Estimates, from a fitted model

Each compound, then its ML-estimated volume resistivity [μΩ-cm]
Mg4Mo 64